None of the values below was calculated or measured; each is a machine-learned estimate of what the named method would yield. Some random noise has been added.

Next is the Li_i–Au_i pair in anatase TiO2, where ML-estimated DFT-HSE06 puts the complex binding energy (neutral pair from neutral constituents, positive = bound) at 1.72 eV.
Turning to the Be_Zr–S_O complex in baddeleyite (zirconium oxide), the ML-estimated DFT-HSE06 E_bind (isolated defects minus complex) for neutral pair from neutral constituents amounts to 2.5 eV.
At the ML-estimated DFT-HSE06 level, the E$_b$ (neutral defects, > 0 is attractive) for Be on Cd's site next to Bi on Cd's site in zinc-blende CdTe (F-43m) is 0.2 eV.
The ML-estimated DFT-HSE06 prediction for the binding energy of the complex (positive = bound) for neutral pair from neutral constituents of the (Ti(Sc) + W(i)) complex in cubic scandium(III) oxide is 0.9 eV.
According to ML-estimated DFT-HSE06, the pair binding energy for neutral pair from neutral constituents (> 0 is attractive) for the Ru-Nb pair (Ru_i–Nb_Mo) in 2H-molybdenum disulphide equals about 1.0 eV.
